# Output of a DFT surrogate for materials that may not exist (not simulated directly)

* Ba4RhTm (space group P-6m2): ML-DFT (r2SCAN) resistivity times mean free path along worst axis 63 ×10⁻¹⁶ Ω m²
* Rh3Ni4Co2Ga12 (space group P4/mmm): ML-DFT (r2SCAN) resistivity times mean free path along worst axis 21.3 ×10⁻¹⁶ Ω m²
* TaHf5N6 (space group C2/m): ML-DFT (r2SCAN) resistivity times mean free path along worst axis 9.6 ×10⁻¹⁶ Ω m²
* Zr2Fe6B (space group C2/m): ML-DFT (r2SCAN) resistivity times mean free path along worst axis 23.9 ×10⁻¹⁶ Ω m²